| Compound | Case | Theory | Heat of solution ΔH_sol from the pure element [eV] |
|---|---|---|---|
| body-centered tetragonal indium | La at infinite dilution | ML-DFT-r2SCAN | -1.88 |